Crystal & Space group & Case & Method & Remark & ε(+/0) − E_v [eV] \\
\hline
Ca₆Sb₂AsP & P2₁/c & Ti substitutional on As (Ti_As) & ML-r2SCAN+rVV10 with HSE06 band edges & further charges may be stable & 0.6 \\
HgCu₂GeS₄ & I-42m & H interstitial (Hᵢ) & ML-DFT-HSE06 & further charges may be stable & 1.1 \\
Sr2MgP2 & Ibam & P vacancy & ML-DFT-HSE06 & further charges may be stable & 1.7 \\
TiO₂ (titania) & P4₂/mnm & H interstitial (Hᵢ) & ML-DFT-HSE06 & further charges may be stable & 3.3 \\
GaAlO3 & C2/m & Cl on O's site & ML-r2SCAN with HSE06 band edges & further charges may be stable & 4.9 \\
ZnV₂O₆ (zinc metavanadate) & C2/m & Mo substitutional on vanadium (Mo_V) & ML-DFT-HSE06 & further charges may be stable & 2.9 \\
La₂SrO₄ & Fd-3m & Zr substitutional on La (Zr_La) & ML-r2SCAN with HSE06 band edges & further charges may be stable & 4.8 \\
Ba5Al2S8 & Cmce & Ru on S's site & ML-DD-RSH-CAM & further charges may be stable & 2.1 \\
Rb4WO5 & P-1 & O vacancy & ML-DFT-HSE06 & further charges may be stable & 3.5 \\
FeSe₂ (iron diselenide) & Pnnm & Br substitutional on Se (Br_Se) & ML-DFT-HSE06 & further charges may be stable & 0.7 \\
BeCd₄S₅ & I-4 & Al substitutional on Be (Al_Be) & ML-DFT-HSE06 & further charges may be stable & 2.6 \\
CsBiMo₂O₈ (cesium bismuth molybdate) & Pccm & O self-interstitial (Oᵢ) & ML-DFT-HSE06 & further charges may be stable & 1.3 \\